These calculated values have been blurred a little, so none is exact

monoclinic HfO2 [P21/c], C on O's site next to Nb on Hf's site
functional: approximate HSE06 hybrid DFT
binding energy of the complex (C_O (q = -2) + Nb_Hf (q = -1) ⇌ (C_O–Nb_Hf) (q = -3), energy released on pairing): -0.3 eV